| Compound | Space group | Functional | Result |
|---|---|---|---|
| Y6SeS3O21 | P3221, no. 154 | ML-r2SCAN | phonon free energy Fph(50 K) 81.4 meV per atom |
| Ba2Pd4AuIn3 | P-4m2 | ML-r2SCAN | real permittivity ε′ at 633 nm -7.4 |